Task: estimate the ML-r2SCAN with HSE06 band edges result for a ZrOs/c-BN (110) stack (remark: this method failed a lab check).
Answer: electron barrier 2.91 eV

Task: estimate the ML-r2SCAN+rVV10 result for monolayer SnS2 on CuZn(110).
Answer: unrelaxed work of separation 4.73 J/m²

Task: estimate the ML model of the study of a defect (r2SCAN+rVV10, against HSE06's band edges) result for interstitial H in Cs3BiO (space group P31) (remark: further charges may be stable).
Answer: defect's formation energy in mid-gap, under the growth that favours it 0.76 eV

Q: What does ML-DFT-r2SCAN give for TaZrSc2N5 (space group Pbam)?
A: The static dielectric constant is 74.

Q: What does ML-DFT-r2SCAN give for a ZrSi2/AlSb (110) stack?
A: The interface energy is 0.85 J/m².

Task: estimate the ML-DFT-PBEsol result for LaTi (space group Fm-3m).
Answer: phonon-limited resistivity at 300 K 80 μΩ cm

Q: What does an ML model of a dielectric-dependent hybrid with spin–orbit coupling give for β-Al0.25Ga1.75O3/β-In0.5Ga1.5O3 on β-Al0.5In0.25Ga1.25O3(001) (remark: this method failed a lab check)?
A: The electron barrier from the first layer into the second is -0.48 eV.

Task: estimate the ML model of a learned potential result for amorphous (SiO2)0.837(La2O3)0.11(Sc2O3)0.052.
Answer: density 3.15 g/cm³